Machine-learning estimates, not calculations

crystal	symmetry	case	method	result
zinc-blende gallium monoarsenide	-	O atom occupying an As lattice site next to a F atom occupying an As lattice site	ML-hybrid DFT (HSE06)	association energy for neutral defects (energy cost of separating the pair) 0.98 eV
monoclinic zirconium(IV) oxide	P2₁/c	Ta atom occupying a Zr lattice site next to an In atom occupying a Zr lattice site	ML-hybrid DFT (HSE06)	association energy for In_Zr′ + Ta_Zr• → (In_Zr–Ta_Zr)× (energy cost of separating the pair) 0.28 eV
α-quartz silicon(IV) oxide	P3₂21	Zn atom occupying a Si lattice site next to a Sr atom occupying a Si lattice site	estimated hybrid DFT (HSE06)	association energy for Sr_Si• + Zn_Si× → (Sr_Si–Zn_Si)• (energy cost of separating the pair) 2.84 eV
alpha-aluminum(III) oxide	-	Sn atom occupying an Al lattice site next to a N atom occupying an O lattice site	ML-estimated hybrid DFT (HSE06)	association energy for N_O′ + Sn_Al′ → (N_O–Sn_Al)′′ (energy cost of separating the pair) -0.38 eV